Surrogate-model predictions

- monoclinic HfO2, Ag occupying one Hf site next to one Al atom in place of a host Hf atom: estimated HSE06 binding energy for Ag_Hf(-1) + Al_Hf(-1) → Ag_Hf–Al_Hf(-2) 0.87 eV
- 3C-SiC, extra, interstitial F atom beside Mg at a Si site: ML-estimated HSE06 stabilization energy of the pair in Mg_Si(-1) + F_i(+1) → Mg_Si–F_i(0) 1.98 eV